Values estimated by a neural network for materials that may not exist:

[ML-DFT (r2SCAN)] V (Im-3m), dilute Cu solute: heat of solution from its element = 0.2 eV
[ML-DFT (r2SCAN)] ruthenium (P6₃/mmc, hexagonal), dilute Cu dopant: heat of solution from its element = 0.9 eV
[ML-DFT (r2SCAN)] aluminum (Fm3̄m, cubic), dilute Sb dopant: heat of solution from its element = 1.4 eV
[ML-DFT (r2SCAN)] germanium (I4₁/amd, tetragonal), dilute Cu dopant: heat of solution from its element = 0.7 eV
[ML-DFT (r2SCAN)] lanthanum (P6₃/mmc, hexagonal), dilute Ag dopant: heat of solution from its element = 0.0 eV
[ML-DFT (r2SCAN)] fcc gallium, dilute Hf dopant: heat of solution from its element = -1.0 eV
[ML-DFT (r2SCAN)] palladium (Fm3̄m, cubic), dilute Ru dopant: heat of solution from its element = 0.5 eV
[ML-DFT (r2SCAN)] Ir (Fm-3m), dilute Sn solute: heat of solution from its element = 0.6 eV
[ML-DFT (r2SCAN)] Ti (P6/mmm), dilute W solute: heat of solution from its element = 0.7 eV
[ML-r2SCAN+rVV10] gold (P6₃/mmc, hexagonal), dilute Ti dopant: heat of solution from its element = -1.1 eV
[ML-DFT (r2SCAN)] Zr (P63/mmc), dilute Si solute: heat of solution from its element = -1.0 eV